Machine-learned estimates follow: all values approximate what the named method would give, and none is a calculation or measurement. Some random noise has been added.

Note that the surrogate r2SCAN+rVV10 relaxed interfacial work of separation for the interface between Bi(0001) and V-ended VB2(0001) (aluminium diboride structure) containing Mn at 1 monolayer coverage (remark: this method has passed no lab check, and failed one on pairs that react) is 2.0 J/m².
Note on Ag(001) in contact with rutile-type MgF2(100) across an interface containing Al at 2/3 monolayer coverage (remark: this method failed a lab check: a work of adhesion's change between two substrates): relaxed separation energy per unit area with surrogate r2SCAN+rVV10 is about 0.43 J/m2.
Turning to fluorite-type CaF2(111) covered first with F at 0.62 monolayer coverage and then with Ru(0001) (remark: this method failed a lab check: a work of adhesion's change between two substrates), the surrogate r2SCAN+rVV10 interfacial work of separation amounts to about 0.80 J/m2.
When Pt(001) on HfO2(101) (tetragonal zirconia structure) with 2.2e14 atoms/cm² of H where the two meet (remark: this method failed a lab check: a work of adhesion's change between two substrates) is treated with surrogate r2SCAN+rVV10, the work of separation is 1.5 J/m².
At the surrogate r2SCAN level, the work of separation after relaxation for baddeleyite-type ZrO2(111) covered first with 12.1 atoms/nm² of B and then with Cd(0001) (remark: not checked against measurements) is 0.45 J/m2.
System: a layer of TiAl(101) on a substrate of IrO2(100) (rutile structure) with N at an areal density of 1.4 nm^-2 sandwiched between them (remark: not checked against measurements); functional: surrogate r2SCAN; relaxed separation energy per unit area: 5.2 J/m2.
Going by surrogate r2SCAN+rVV10, the relaxed work of adhesion for Pt(111) deposited over 13.8 atoms of S per square nanometre on B-ended rhenium diboride-type ReB2(0001) (remark: this method has passed no lab check, and failed one on pairs that react) should be about 1.04 J/m2.
Based on surrogate r2SCAN+rVV10, the relaxed separation work (lower of the values for leaving the impurity on the film or on the substrate) for CuAu(101)/Nb2C(01-11) (anti-CdI2 structure) with 1.9e14 atoms/cm² of B between film and substrate (remark: this method has passed no lab check, and failed one on pairs that react) is estimated at 3.2 J/m2.
Modelling the interface between Zr(0001) and FeB-type TiSi(110) containing 12.8 H atoms per square nanometre (remark: not checked against measurements) with surrogate r2SCAN, one finds that the film-substrate work of separation (including relaxation, with the impurity remaining on the surface where it is more stable) is 2.6 J/m2.
Method: surrogate r2SCAN+rVV10; property: relaxed work of separation (impurity left on the energetically preferred surface); structure: the interface between Na(110) and SnO(001) (litharge structure) containing 0.44 ML of Al (remark: this method failed a lab check: a work of adhesion's change between two substrates); value: about 0.2 J/m2.
For In(101) on C-ended ζ-Fe2N-type W2C(110) with 2.5 atoms of F per square nanometre trapped beneath the film (remark: not checked against measurements), the relaxed work of separation at the surrogate r2SCAN level of theory is 0.8 J/m2.
